Estimates from a network trained on simulations for real and hypothetical materials (not simulated directly):

ClO<sub>4</sub>ScW (No. 2); ML-r²SCAN; electron–LO-phonon coupling constant α<sub>e</sub> 4
Ca6InN5 (P63/mcm); ML-r²SCAN; electron–LO-phonon coupling constant α<sub>e</sub> 1.1
AgCaCrS<sub>4</sub>Sb (No. 11); ML-r²SCAN; electron–LO-phonon coupling constant α<sub>e</sub> 1.3
Sb<sub>3</sub>Se<sub>3</sub>TaTe (No. 160); ML-r²SCAN; electron–LO-phonon coupling constant α<sub>e</sub> 0.5